# Properties predicted by machine learning for materials that may not exist (not simulated directly)

[ML-RPBE] SnRh2Sb (space group Fm-3m), (210) surface: adsorption energy of O by RPBE = 1.29 eV
[ML-RPBE] Y6AlSi2(10-10) surface (space group P-62m, hexagonal): adsorption energy of H by RPBE = -1.03 eV